However they are worded, all statements below give machine-learned estimates of the named method's results, not calculations or measurements. Some random noise has been added.

For the binding energy Eb (neutral pair from neutral constituents, > 0 is attractive) for the Li_{Ge}–Cr_{Ge} pair in germanium, the ML-estimated hybrid DFT (HSE06) value is 1.3 eV.
The short answer is that the ML-estimated hybrid DFT (HSE06) pair binding energy for neutral defects (positive = bound) for a defect pair of substitutional H and vanadium at an interstitial site in α-germanium is 2.16 eV.
The entry for the complex formed by sodium at the germanium position and platinum at the silicon position in zincblende SiGe (F-43m, ordered alloy structure) records the ML-estimated hybrid DFT (HSE06) binding energy (positive if they attract) (between neutral defects) as 2.06 eV.
For Ru at a substitutional site paired with S in an interstitial position (Ru_Si–Sᵢ) in Si, the binding energy (positive if they attract) (between neutral defects) at the ML-estimated hybrid DFT (HSE06) level of theory is 1.60 eV.
The predicted trapping energy (energy released when the neutral cluster binds one more neutral interstitial) for a vacancy decorated with two P on adjacent substitutional sites in diamond-cubic Ge with an extra vanadium atom between lattice sites attached, using ML-estimated hybrid DFT (HSE06), is 4.2 eV.
The ML-estimated hybrid DFT (HSE06) value of the overall cluster binding energy (all species neutral, positive when more stable than the fully separated parts) for a dopant-vacancy complex of composition Sn2Bi2V in α-Ge is 4.4 eV.
